These calculated values have been blurred a little, so none is exact

crystal; symmetry; system; functional; remark; result
hafnium silicate; I4_1/amd; Si-on-Hf antisite defect adjacent to a Si-on-Hf antisite defect; approximate DFT-HSE06; the host may rearrange around Si_Hf(+2); binding energy E_b (positive if bound) for Si(Hf)^+ + Si(Hf)^2+ ⇌ (Si(Hf)–Si(Hf))^3+ 1.79 eV
hafnium oxide; Pca2_1; F on the O site adjacent to an O vacancy defect; approximate DFT-HSE06; -; binding energy E_b (positive if bound) for n-type limit, E_F = E_c 0.74 eV
4H-SiC; P63mc; P on C's site next to P on C's site; approximate DFT-HSE06; -; binding energy E_b (positive if bound) for p-type limit, E_F = E_v -0.29 eV
alpha-tin monoxide; -; In on the Sn site adjacent to Na on the Sn site; approximate DFT-HSE06; -; binding energy E_b (positive if bound) for In(Sn)^- + Na(Sn)^- ⇌ (In(Sn)–Na(Sn))^2- -0.06 eV
zinc-blende indium phosphide; -; Be on the In site adjacent to Cd on the In site; approximate DFT-HSE06; the host may rearrange around Be_In–Cd_In(0); binding energy E_b (positive if bound) for neutral defects 0.17 eV
bixbyite In2O3; Ia-3; Ge on In's site next to Sn on In's site; approximate DFT-HSE06; -; binding energy E_b (positive if bound) for Ge(In)^+ + Sn(In)^+ ⇌ (Ge(In)–Sn(In))^2+ -0.63 eV
β-gallium oxide; C2/m; Ca on the Ga site adjacent to F on the O site; approximate DFT-HSE06; -; binding energy E_b (positive if bound) for E_F = E_v + E_g/2 0.9 eV
ordered Hf0.5Zr0.5O2; Pc; La on the Zr site adjacent to Ti on the Hf site, ordered alloy phase; approximate DFT-HSE06; the host may rearrange around La_Zr–Ti_Hf(+1); binding energy E_b (positive if bound) for La(Zr)^0 + Ti(Hf)^+ ⇌ (La(Zr)–Ti(Hf))^+ 0.46 eV
wurtzite gallium nitride; P6_3mc; Cd on the Ga site adjacent to interstitial Ga; approximate DFT-HSE06; -; binding energy E_b (positive if bound) for Cd(Ga)^- + Ga(i)^+ ⇌ (Cd(Ga)–Ga(i))^0 1.22 eV
cuprite (cuprous oxide); -; Na on the Cu site adjacent to a Cu vacancy defect; approximate DFT-HSE06; -; binding energy E_b (positive if bound) for Na(Cu)^0 + Vac(Cu)^- ⇌ (Na(Cu)–Vac(Cu))^- 1.05 eV
cubic Y2O3; Ia-3; Ca on Y's site next to interstitial H; approximate DFT-HSE06; -; binding energy E_b (positive if bound) for E_F = E_v + E_g/2 0.32 eV
diamond-cubic Ge; Fd-3m; C on Ge's site next to P on Ge's site; approximate DFT-HSE06; -; binding energy E_b (positive if bound) for C(Ge)^0 + P(Ge)^+ ⇌ (C(Ge)–P(Ge))^+ -0.56 eV
diamond cubic Si; Fd-3m; Bi on Si's site next to a vacancy of Si; approximate DFT-HSE06; -; binding energy E_b (positive if bound) for Bi(Si)^+ + Vac(Si)^0 ⇌ (Bi(Si)–Vac(Si))^+ 1.46 eV
cubic boron nitride; -; O on the N site adjacent to Si on the B site; approximate DFT-HSE06; -; binding energy E_b (positive if bound) for O(N)^- + Si(B)^+ ⇌ (O(N)–Si(B))^0 2.05 eV
baddeleyite (zirconia); -; Si on the Zr site adjacent to Y on the Zr site; approximate DFT-HSE06; the host may rearrange around Si_Zr–Y_Zr(+1); binding energy E_b (positive if bound) for Si(Zr)^+ + Y(Zr)^0 ⇌ (Si(Zr)–Y(Zr))^+ 0.36 eV
zinc-blende Si0.5Ge0.5; -; B on the Si site adjacent to a Si vacancy defect, ordered alloy phase; approximate DFT-HSE06; "B_Si–v_Si can rearrange into a lower defect; B_Si(-1) can rearrange into a lower defect"; binding energy E_b (positive if bound) for neutral defects 0.72 eV
cubic boron arsenide; -; Be on the B site adjacent to a B vacancy defect; approximate DFT-HSE06; -; binding energy E_b (positive if bound) for Be(B)^- + Vac(B)^- ⇌ (Be(B)–Vac(B))^2- -0.17 eV
anatase TiO2; I41/amd; Al on Ti's site next to N on O's site; approximate DFT-HSE06; -; binding energy E_b (positive if bound) for Al(Ti)^- + N(O)^5+ ⇌ (Al(Ti)–N(O))^4+ 0.75 eV
cubic scandium oxide; Ia-3; Mg on the Sc site adjacent to N on the O site; approximate DFT-HSE06; "Mg_Sc–N_O(+4) can rearrange into a lower defect; the host may rearrange around Mg_Sc–N_O(+4)"; binding energy E_b (positive if bound) for Mg(Sc)^0 + N(O)^4+ ⇌ (Mg(Sc)–N(O))^4+ 1.69 eV
IGZO; P2/m; indium–oxygen divacancy, ordered alloy phase; approximate DFT-HSE06; -; binding energy E_b (positive if bound) for n-type limit, E_F = E_c 1.26 eV
alpha-alumina; -; Cl on the O site adjacent to an Al vacancy defect; approximate DFT-HSE06; "Cl_O–v_Al can rearrange into a lower defect; v_Al can rearrange into a lower defect"; binding energy E_b (positive if bound) for Cl(O)^+ + Vac(Al)^- ⇌ (Cl(O)–Vac(Al))^0 3.01 eV
alpha-quartz silica; P3_221; B on the Si site adjacent to B on the Si site; approximate DFT-HSE06; -; binding energy E_b (positive if bound) for B(Si)^- + B(Si)^0 ⇌ (B(Si)–B(Si))^- 0.76 eV
A-type lanthanum oxide; -; Ge on the La site adjacent to Ge on the La site; approximate DFT-HSE06; -; binding energy E_b (positive if bound) for Ge(La)^- + Ge(La)^+ ⇌ (Ge(La)–Ge(La))^0 0.63 eV
carbon; Fd-3m; substitutional O dopant adjacent to interstitial C; approximate DFT-HSE06; -; binding energy E_b (positive if bound) for neutral defects 9.76 eV
zinc-blende GaAs; F-43m; N on As's site next to Si on As's site; approximate DFT-HSE06; -; binding energy E_b (positive if bound) for N(As)^0 + Si(As)^- ⇌ (N(As)–Si(As))^- 0.13 eV
zinc-blende ZnS; F-43m; Al on Zn's site next to a vacancy of S; approximate DFT-HSE06; -; binding energy E_b (positive if bound) for Al(Zn)^+ + Vac(S)^2- ⇌ (Al(Zn)–Vac(S))^- 0.85 eV
zinc telluride; F-43m; N on the Te site adjacent to a Zn vacancy defect; approximate DFT-HSE06; N_Te–v_Zn can rearrange into a lower defect; binding energy E_b (positive if bound) for N(Te)^- + Vac(Zn)^2- ⇌ (N(Te)–Vac(Zn))^3- -1.26 eV
wurtzite aluminum nitride; P6_3mc; B on the Al site adjacent to O on the N site; approximate DFT-HSE06; -; binding energy E_b (positive if bound) for neutral defects 1.02 eV